Estimates, from a fitted model

# ML-estimated formation enthalpy [eV atom⁻¹]; ML-estimated volume per atom [Å³]; ML-estimated θ_D [K]
NiS3C (space group No. 167) -0.22 16.32 326
Fe23Ga6 intermetallic -0.10 12.33 386
PrTaO4 (praseodymium orthotantalate) (space group No. 15) -3.52 13.34 400
LiGa(GeO3)2 -2.12 10.93 513
Cd0.51Ca0.49O -2.32 13.29 447
Sr3Sb2 (tristrontium diantimonide) -1.14 36.7 198
Be3P2 (beryllium phosphide) (space group No. 206) -0.48 12.69 756
CeGe3Al8O20 -3.06 10.36 706
Hf2Ir intermetallic -0.78 19.42 185
Se5Pb3 -0.34 27.3 155
Cs2Al3 (space group I-4m2) -0.09 34.5 187
Sc2Tl intermetallic -0.46 22.7 268
InTe2 (indium telluride) -0.30 32.6 161
Y5Se8 -2.13 27.4 250
Y5Al3 intermetallic -0.46 26.2 299
PdTe6O13 -1.06 14.80 253